Calculated results with some random noise added

crystal & symmetry & case & functional & remark & result \\
\hline
polar orthorhombic HfO2 & Pca21 & Zr at a site normally held by Hf and Y at a site normally held by Hf on neighbouring sites & approximate HSE06 & the host may rearrange around Y_Hf(+1) & binding energy (Fermi level at the host's own trapped hole's level) 0.2 eV \\
4H-SiC & - & Mg substituting for Si paired with a C interstitial & approximate HSE06 & Mg_Si–C_i can rearrange into a lower defect & neutral complex dissociation energy 3.95 eV \\